Properties predicted by machine learning for real and hypothetical materials (not first-principles results).

We ran ML-r2SCAN+D3 on glassy Sb18Ga5Ge4Te66S7 (remark: a learned potential made the glass) and found that its energy of formation is -0.03 eV per atom.
We ran ML-HSE06 on PbSb8O21 (space group P2/c) and found that its predicted energy gap is 2.75 eV.
When N replacing O (NO) in BAsO4 (space group P3121, No. 152) is calculated with ML-r2SCAN with HSE06 band edges (remark: further charges may be stable), the (0/1-) defect level above the top of the valence band is 3.34 eV.
When Na2MgSiS4 (space group I-42m, No. 121) is calculated with ML-r2SCAN and r2SCAN+rVV10, the ε_∞ is 4.00.